Estimated by a model fitted to DFT

{"compound": "β-Ga2O3", "system": "molybdenum hopping between interstitial positions, charge state +1", "method": "ML-r²SCAN", "migration barrier [eV]": 0.8}
{"compound": "α-quartz GeO2", "system": "phosphorus hopping between interstitial positions, charge state +3", "method": "ML-r²SCAN", "migration barrier [eV]": 1.31}
{"compound": "cuprite Cu2O", "system": "bromine hopping between interstitial positions, charge state -1", "method": "ML-r²SCAN", "migration barrier [eV]": 0.28}
{"compound": "tetragonal SrTiO3", "system": "diffusion of the N_O-Va_O complex, charge state -1", "method": "surrogate r²SCAN", "migration barrier [eV]": 2.33}